Estimates for ideal, clean interfaces

Fm-3m copper (110) on top of Fm-3m sodium chloride (100) by surrogate r2SCAN+rVV10 (remark: this method failed a lab check: work of separation) → work of separation 0.46 J/m²
AgMg (110)/strontium molybdate (001) by surrogate r2SCAN+rVV10 (remark: this method failed a lab check: a work of adhesion's change between two substrates) → work of separation 0.69 J/m²
Fd-3m LiGa (111) on top of P4₂/mnm tantalum dioxide (110) by surrogate r2SCAN+rVV10 → work of separation 1.23 J/m²
P6₃/mmc holmium (0001) on top of P-3m1 SrZn₂P₂ (0001) by surrogate r2SCAN+rVV10 (remark: this method failed a lab check: work of separation) → work of separation 2.27 J/m²
C2/m tantalum diantimonide (001) on top of P-31m calcium metaantimonate (11-20) by surrogate r2SCAN+rVV10 (remark: this method failed a lab check: work of separation) → work of separation 4.06 J/m²
I4/mcm dizirconium silicide (101) on top of I4/mmm Sr₂ZnN₂ (110) by surrogate r2SCAN+rVV10 (remark: this method failed a lab check: work of separation) → work of separation 1.81 J/m²
Fm-3m KF(100) on I4/mmm Ca4Bi2O(001) by surrogate r2SCAN+rVV10 → work of separation 0.46 J/m²
R-3m HgIn (10-14) on top of P4/mbm V₃B₂ (100) by surrogate r2SCAN+rVV10 → work of separation 2.67 J/m²
Al(001) on ZrSiO4(101) (zircon structure) by surrogate r2SCAN+rVV10 (remark: this method failed a lab check: a work of adhesion's change between two substrates) → work of separation 1.39 J/m²
Cmcm ZrSi(010) on I-43m Li3NbO4(100) by surrogate r2SCAN+rVV10 (remark: this method failed a lab check: work of separation) → work of separation 0.58 J/m²
Fm-3m diiridium phosphide (110) on top of Fd-3m HfW₂ (110) by surrogate r2SCAN+rVV10 → work of separation 5.7 J/m²
P-4m2 AlGaAs₂ (100) [zincblende (110)] on top of F-43m aluminum phosphide (110) by surrogate r2SCAN+rVV10 → work of separation 2.2 J/m²